Values estimated by a neural network for materials that may not exist.

We ran ML-r2SCAN+rVV10 on 1L-SnSe₂ in contact with Fe(110) and found that its work of adhesion W_adh for rigid separation is 5.1 J m-2.
We ran ML-r2SCAN+rVV10 on 1L-HfSe₂ in contact with PtTe and found that its work of adhesion W_adh for rigid separation is 0.3 J m-2.
We ran ML-r2SCAN+rVV10 on 1L-ZrNCl in contact with W(100) and found that its work of adhesion W_adh for rigid separation is 1.2 J m-2.
When 1L-PtS₂ in contact with TiC(100) is calculated with ML-r2SCAN+rVV10, the work of adhesion W_adh for rigid separation is 0.7 J m-2.